Estimates, from a fitted model

Columns: ML-estimated E_g^dir [eV]; ML-estimated shear modulus μ [GPa]; ML-estimated volume per atom [Å³]; ML-estimated bulk modulus [gigapascals]
Sr₃Sm₃Gd₅Ag₄S₁₇, 2.50, 32.2, 23, 64
TbSrCuSe₃, 2.23, 26.8, 24, 52
KB5.4432Mn0.2268 (Pm-3m), 1.10, 93, 10.9, 123
Na₂IrS₃, 1.85, 29.4, 18.6, 57
Sr₀.₅Ti₀.₉₉Mn₀.₀₁Pb₀.₅O₃, 3.51, 75, 12.2, 125
NdIn2N3, 2.01, 66, 15.1, 141
Ba₃Ho₃Cu₅Se₉S₄, 1.51, 27.1, 23, 52
ZrNF, 3.60, 84, 12.4, 167
BiSeCl, 1.74, 12.7, 27, 30.0
Tb₂Mn₃Se₃O₁₅, 3.82, 35.6, 13.5, 79
Al₂Ta₀.₉₈V₀.₀₂Te₄, 0.91, 16.1, 30, 24.6
GeO₀.₈Se₀.₂, 2.19, 24.0, 17.7, 39.0
K₂P₃O₆, 6.09, 10.7, 16.8, 19.9
GeS0.23Se0.77, 1.28, 20.5, 22, 37.4
SrSmCuSe₃, 2.18, 26.3, 25, 51
Cs₀.₉₆Rb₀.₀₄HS, 4.33, 7.3, 27, 14.0
GdO₃Rh, 1.77, 79, 11.6, 191
LiAl₀.₉₇Si₀.₀₃O₂, 7.36, 57, 10.5, 96
CsMgAsS₄, 3.14, 9.6, 28, 18.2
AgIn₀.₉Ru₀.₁O₂ (R-3m, #166), 2.37, 36.5, 14.2, 135
Cs₂AgBiBr₁.₇I₄.₃, 2.09, 8.1, 41, 19.5
AgSe, 0.92, 11.2, 23, 40.8
ZnIn₂HgSeS₄, 1.77, 19.6, 24, 49.3
Cs₂AgSbI₃.₈₉Br₂.₁₁, 1.90, 8.2, 40, 18.8
Sn₀.₈₁In₀.₁₉S, 1.46, 19.8, 24, 35.7
Na5HfSb3, 1.12, 14.3, 29, 25.4
TiBiSeBr₅, 1.78, 8.5, 31, 16.4
Fe₁.₅₈V₀.₄₂O₃, 1.82, 56, 11.0, 165
Ca₃V₃N₇, 1.47, 69, 12.7, 123
Y₄AlPS₉, 2.73, 33.2, 21, 67
LuCr₂CuO₈, 1.85, 36.0, 13.0, 100
Mg0.9Zn0.1SiN2, 6.15, 108, 10.6, 186